These calculated values have been blurred a little, so none is exact.

Using approximate r2SCAN+rVV10 with HSE06 band edges, we find that the hole barrier from the lower sheet into the upper for a WSTe/molybdenum sulfide selenide van der Waals heterostructure (remark: unreliable, as it has next to no gap; this method failed a lab check: barrier for holes) is -1.01 eV.
For the K impurity in Ag at T = 550 K, we find the approximate r2SCAN meta-GGA segregation energy at the deepest site to be about -1.12 eV.
Within the approximate r2SCAN with HSE06 band edges approximation, the hole barrier for a FePt$_3$/zinc oxide (10-10) Schottky contact (remark: this method failed its lab check) takes the value about 2.3 eV.
The approximate HSE06 hybrid DFT migration barrier (in all three dimensions) for Ag migration by the interstitial mechanism in AlAs (F-43m, zinc-blende, charge +1) is about 0.90 eV.
Property: electron barrier from the lower sheet into the upper; system: a PtSeS/tin monosulfide van der Waals heterostructure; approximate r2SCAN+rVV10 with HSE06 band edges value: about -0.93 eV.
Question: For a molybdenum diselenide/hafnium nitride chloride van der Waals heterostructure (remark: this method failed a lab check: barrier for holes), what is the hole barrier from the lower sheet into the upper in approximate r2SCAN+rVV10 with HSE06 band edges? Answer: -2.21 eV.
The approximate r2SCAN+rVV10 with HSE06 band edges number for the electron barrier of copper (111) on top of Al$_2$SiO$_5$ (001) is about 3.92 eV.
The short answer is that the approximate r2SCAN (VASP, unrelaxed) segregation energy from the bulk for substitutional Sb on the Si site (site 1, 4 Ti and 3 Ge neighbors) in the amorphous Ti$_{0.62}$(Si,Ge)0.38 contact film on Si$_{0.5}$Ge$_{0.5}$ (sample 3) is -0.41 eV.
In the case of a pair made of Hf substituting for Al and an O-site vacancy in rhombohedral lanthanum aluminum oxide, the binding energy (positive if they attract) (between neutral defects) from approximate HSE06 hybrid DFT is 0.52 eV.
With exchange and correlation described by approximate r2SCAN meta-GGA, the binding energy (positive if they attract) (Al_Zr(-1) + Ti_Hf(-1) → Al_Zr–Ti_Hf(-2)) for a pair made of Al substituting for Zr and Ti substituting for Hf in HZO (#7, an ordered alloy) is -0.07 eV.
The approximate HSE06 hybrid DFT value of the binding energy (positive if they attract) (between neutral defects) for a pair made of As substituting for Te and Cl substituting for Te in cadmium telluride is 2.41 eV.
In the approximate r2SCAN meta-GGA description of W-vacancy-assisted migration of W-site Zn in tungsten, the migration barrier (in all three dimensions) is 2.16 eV.
The migration barrier (along [0 1 0]) obtained with approximate r2SCAN meta-GGA for diffusion of interstitial Cu in θ-aluminium oxide (singly positive) is about 0.30 eV.
Note on monolayer InSe on Al(100): unrelaxed work of separation with approximate r2SCAN+rVV10 is 0.14 J/m².
The entry for C on O's site in alpha-Al2O3 (R-3c) records the approximate PBE0 metastable transition level above valence band (+2/+1) as about 2.93 eV.
Entry for a pair made of Si substituting for Ga and Si substituting for In in CuAu-type InGaAs$_2$ (an ordered alloy) (remark: Si_Ga–Si_In(+2) can rearrange into a lower defect): approximate HSE06 hybrid DFT binding energy (positive if they attract) (between neutral defects) = about 0.1 eV.
The transition level above valence band (+1/0) that approximate HSE06 hybrid DFT assigns to a pair made of Ga substituting for Si and a Si-site vacancy in 4H-silicon carbide (remark: Ga_Si–v_Si(+1) can rearrange into a lower defect; Ga_Si–v_Si(0) can rearrange into a lower defect; Ga_Si–v_Si can rearrange into a lower defect; at or just beyond a band edge in HSE06) is -0.1 eV.
This section concerns Nb$_3$Se$_4$ (10-10) on top of PdGa (100), whose work of separation in approximate r2SCAN+rVV10 is about 1.49 J/m².
